Machine-learning estimates, not calculations

TiGe₂(111) (Fddd) on Mo₅Si₃(100) (I4/mcm) by surrogate r2SCAN+rVV10 => work of separation 3.56 J/m²
YGe(010) (Cmcm) on V(110) (Im3̄m) by surrogate r2SCAN+rVV10 => work of separation 3.57 J/m²
Ba(110) in contact with OsO₂(110) by surrogate r2SCAN+rVV10 (remark: this method has passed no lab check, and failed one on pairs that react) => work of separation 2.85 J/m²
Ni(001) in contact with KCl(110) by surrogate r2SCAN+rVV10 (remark: this method failed a lab check: a work of adhesion's change between two substrates) => work of separation 0.62 J/m²
ZrO₂(101) (P4₂/nmc) on Ge₂Sb₂Te₅(0001) (P3̄m1) by surrogate r2SCAN+rVV10 => work of separation 0.37 J/m²
TaB(001) (Cmcm) on GdVO₄(100) (I4₁/amd) by surrogate r2SCAN+rVV10 (remark: this method failed a lab check: work of separation) => work of separation 1.83 J/m²
MnF₂(100) (P4₂/mnm) on AgCl(110) (Fm3̄m) by surrogate r2SCAN+rVV10 => work of separation 0.39 J/m²
Sb(0001) (R3̄m) on Na(111) (Im3̄m) by surrogate r2SCAN+rVV10 => work of separation 0.79 J/m²
GeTe(110) (Fm3̄m) on Sr₂NBr(101̄4) (R3̄m) by surrogate r2SCAN+rVV10 => work of separation 0.88 J/m²
IrGe(001) (Pnma) on InBr(010) (Cmcm) by surrogate r2SCAN+rVV10 (remark: this method failed a lab check: work of separation) => work of separation 0.98 J/m²
V(100) (Im3̄m) on Pt(111) (Fm3̄m) by surrogate r2SCAN+rVV10 => work of separation 5.63 J/m²
FeAl₆(111) (Cmcm) on PdGa(100) (P2₁3) by surrogate r2SCAN+rVV10 => work of separation 2.65 J/m²
LaPt₂(100) (Fd3̄m) on Sr₂TiO₄(001) (I4/mmm) by surrogate r2SCAN+rVV10 (remark: this method failed a lab check: work of separation) => work of separation 1.33 J/m²
I41md NbP(101) on I4/mcm Cr5B3(112) by surrogate r2SCAN+rVV10 => work of separation 4.26 J/m²
MoSi₂(110) (I4/mmm) on HfN(100) (Fm3̄m) by surrogate r2SCAN+rVV10 => work of separation 2.62 J/m²
Cu₃Au(111) in contact with PdSi(011) by surrogate r2SCAN+rVV10 (remark: this method has passed no lab check, and failed one on pairs that react) => work of separation 2.66 J/m²
NbB₂(0001) (P6/mmm) on Co₂AlSi₂(011̄1) (P3̄m1) by surrogate r2SCAN+rVV10 => work of separation 4.63 J/m²
ZrSi(001) (Cmcm) on TiO₂(101) (P4₂/mnm) by surrogate r2SCAN+rVV10 (remark: this method failed a lab check: work of separation) => work of separation 1.88 J/m²
PrHg(111) (Pm3̄m) on Bi(011̄2) (R3̄m) by surrogate r2SCAN+rVV10 => work of separation 1.78 J/m²
Ti₃SiC₂(0001) (P6₃/mmc) on YB₄(110) (P4/mbm) by surrogate r2SCAN+rVV10 => work of separation 4.54 J/m²
NbRu(110) (P4/mmm) on ZrSe₃(001) (P2₁/m) by surrogate r2SCAN+rVV10 (remark: this method failed a lab check: work of separation) => work of separation 2.41 J/m²
I4/mcm CuAl2(110) on P63/mmc AuSn(0001) by surrogate r2SCAN+rVV10 => work of separation 2.56 J/m²
Cs(110) (Im3̄m) on TaB₂(0001) (P6/mmm) by surrogate r2SCAN+rVV10 => work of separation 1.31 J/m²
In(101) (I4/mmm) on Ta₅Ge₃(101) (I4/mcm) by surrogate r2SCAN+rVV10 => work of separation 2.37 J/m²